These notes report only estimates from a machine-learned model of what the named methods would give, not calculations or measurements. Some random noise has been added.

The short answer is that the ML-estimated r2SCAN relaxed work of separation (impurity left on the energetically preferred surface) for Mo(110)/Sr-ended orthorhombic perovskite-type SrZrO3(101) with O at 0.67 monolayer coverage between film and substrate (remark: not checked against measurements) is 1.1 J/m2.
[ML-estimated r2SCAN] The impurity-modified work of separation for Ir(111) deposited over P at a dose of 1.1e15 cm^-2 on baddeleyite-type ZrO2(-111) (remark: not checked against measurements) is 0.54 J/m2.
The ML-estimated r2SCAN interfacial work of separation (both surfaces relaxed, impurity retained by the one that binds it more strongly) for an interface holding 1.1e15 P atoms per square centimetre between Ni(111) and wurtzite-type AlN(10-10) (remark: not checked against measurements) is 0.8 J/m².
Using ML-estimated r2SCAN+rVV10, we find that the relaxed separation work (lower of the values for leaving the impurity on the film or on the substrate) for Mo(110) on Hf-ended SrHfO3(101) (orthorhombic perovskite structure) with C at a dose of 1.2e15 cm^-2 trapped beneath the film (remark: this method failed a lab check: a work of adhesion's change between two substrates) is 0.92 J/m2.
Here the relaxed work of separation (impurity left on the energetically preferred surface) for SnO2(110) (rutile structure) coated with Au(111), with 1/4 ML of F at the boundary (remark: this method failed a lab check: a work of adhesion's change between two substrates) is given by ML-estimated r2SCAN+rVV10 as about 1.81 J/m2.
This section concerns a film of TiN(001) on anti-CdI2-type Ta2C(01-11) with 5.7 C atoms per square nanometre at the interface (remark: this method has passed no lab check, and failed one on pairs that react), whose work of separation after relaxation in ML-estimated r2SCAN+rVV10 is 1.8 J/m2.
When In(101) on ScPO4(100) (zircon structure) with 10.5 Cl atoms per square nanometre trapped beneath the film (remark: this method failed a lab check: a work of adhesion's change between two substrates) is treated with ML-estimated r2SCAN+rVV10, the relaxed work of separation (cost per unit area of detaching the film, with the impurity on the more favourable face) is 0.44 J/m2.
The ML-estimated r2SCAN+rVV10 work of separation after relaxation for an overlayer of Ir(111) on CeO2(111) (fluorite structure) with B impurities at 1.0e15 cm⁻² at the buried interface (remark: this method failed a lab check: a work of adhesion's change between two substrates) is 3.3 J/m².
In the case of the Os(0001)/VB(111) (CrB structure) boundary decorated with B at 8.6 atoms per nm² (remark: this method has passed no lab check, and failed one on pairs that react), the interfacial work of separation from ML-estimated r2SCAN+rVV10 is about 5.5 J/m2.
For Ir(111) bonded to scheelite-type CaWO4(001) with C at an areal density of 7.3 nm^-2 in between (remark: this method failed a lab check: a work of adhesion's change between two substrates), the ML-estimated r2SCAN+rVV10 relaxed work of separation is 0.4 J/m².
[ML-estimated r2SCAN+rVV10] The relaxed film-substrate work of separation for In(101) on fluorite-type CeO2(111) with P at a dose of 5.6e14 cm^-2 trapped beneath the film (remark: this method failed a lab check: a work of adhesion's change between two substrates) is 0.9 J/m².
